Surrogate-model predictions

LuMg(110) covered by TiAl(110) was studied in ML-predicted r²SCAN+rVV10, where its ideal work of separation equals 2.39 J/m2.

Within ML-predicted r²SCAN+rVV10, BaHBr(001) covered by ScPd3(100) (remark: this method failed a lab check: work of separation) is found to have an ideal work of separation of 0.73 J/m2.

MgV2O6(001) covered by BaAgP(10-10) was studied in ML-predicted r²SCAN+rVV10, where its ideal work of separation equals 0.83 J/m2.

Within ML-predicted r²SCAN+rVV10, NaI(100) covered by TiH2(112) (remark: this method failed a lab check: work of separation) is found to have an ideal work of separation of 0.51 J/m2.

AlInP2(112) [zincblende (110)] covered by SrHfO3(001) was studied in ML-predicted r²SCAN+rVV10, where its ideal work of separation equals 1.62 J/m2.

AgScO2(01-12) covered by SiC2N4(110) was studied in ML-predicted r²SCAN+rVV10, where its ideal work of separation equals 0.55 J/m2.

SrCuAs(10-12) covered by HoRh(110) was studied in ML-predicted r²SCAN+rVV10 (remark: this method failed a lab check: work of separation), where its ideal work of separation equals 1.78 J/m2.

Within ML-predicted r²SCAN+rVV10, I41/amd Sn(101) on I-42d AgAlTe2(110) (remark: this method failed a lab check: work of separation) is found to have an ideal work of separation of 0.52 J/m2.